Estimates, from a fitted model

Example 2.3. Te2Ir0.9Pt0.1 has an ML-estimated Debye temperature of 192 K.
# ML-estimated θ_D of the yttrium cobalt phosphide YCo4P2: 449 kelvins
Mg2 Rh5 Si4 exhibits an ML-estimated Debye temperature of 427 kelvins.
The ML-estimated Debye θ of Ce2Os3S5 (room temperature) is 278 K.
Among its properties, the barium chromium arsenide Ba2Cr3As3 has an ML-estimated θ_D of 237 kelvin.
Take the ML-estimated Debye temperature of Sr2RuSe4 to be 133 K.